ML-HSE06 predicts that NdCl3·6H2O in P2/c (remark: 4f levels left out) has a predicted lowest direct bandgap including spin-orbit interaction of 6.83 eV.
ML-r²SCAN predicts that Zr5Bi in P-62m has a spectral position of the reflectivity minimum of 535 nm.
ML-r²SCAN shifted to the HSE06 gap predicts that Mg3AsN in P4/mbm has a n (E ∥ c, λ = 589 nm) of 3.22.
ML-r²SCAN gives NiPt2Cu2 in C2/m, #12 a product of resistivity and electron mean free path along the least favourable axis of 13.4 ×10⁻¹⁶ Ω m².